{"compound": "a-Fe-La-Si (19 at.% La and 11 at.% Si, balance Fe)", "method": "ML-DFT-r2SCAN", "remark": "a learned potential made the glass", "density [g/cm³]": 6.73}
{"compound": "Er3CuSnS7 (11-21)", "space_group": "P6_3, #173", "system": "from the bulk band edges", "method": "ML-DFT-r2SCAN", "remark": "4f levels left out", "ionization potential [eV]": 5.73}